A fitted model's guesses for known or invented materials.

ML-DFT (r2SCAN) run on Cu2AgSi2 [Cmmm] finished: interband ε2 (5 eV) = 7.0
ML-DFT (r2SCAN) run on Pd7Al13 [P3m1] finished: interband ε2 (5 eV) = 6.8
ML-DFT (r2SCAN) run on La7Zn7Sn15Rh7 [Fmmm] finished: interband ε2 (5 eV) = 9
ML-DFT (r2SCAN) run on CaScTlIn2Pt4 [I-4m2] finished: interband ε2 (5 eV) = 7.4
ML-DFT (r2SCAN) run on CaSi6Ge2Ru2W8 [C2/m] finished: interband ε2 (5 eV) = 14
ML-DFT (r2SCAN) run on V3Bi4Ga [Pmmm] finished: interband ε2 (5 eV) = 9
ML-r²SCAN+rVV10 run on Cs2LiPuAgCl9 [R3m] finished: interband ε2 (5 eV) = 1.2
ML-DFT (r2SCAN) run on La3Mg3PtNi2 [P-62m] finished: interband ε2 (5 eV) = 5.5
ML-DFT (r2SCAN) run on MoFe2Ir [P4/mmm] finished: interband ε2 (5 eV) = 9
ML-DFT (r2SCAN) run on PdAgGe2 [R3m] finished: interband ε2 (5 eV) = 6.5
ML-DFT (r2SCAN) run on VBiPt2 [P4/mmm] finished: interband ε2 (5 eV) = 9
ML-r²SCAN+rVV10 run on Sr3CaZn17Cu4Ni6 [Pm] finished: interband ε2 (5 eV) = 4.7
ML-r²SCAN+rVV10 run on Sc3NaI3 [I4132] finished: interband ε2 (5 eV) = 4.3
ML-DFT (r2SCAN) run on La8In [I4/mmm] finished: interband ε2 (5 eV) = 3.8
ML-DFT (r2SCAN) run on SrZrPd4Au2 [P4/mmm] finished: interband ε2 (5 eV) = 7.1
ML-DFT (r2SCAN) run on BaIr3Zn2 [P6/mmm] finished: interband ε2 (5 eV) = 5.4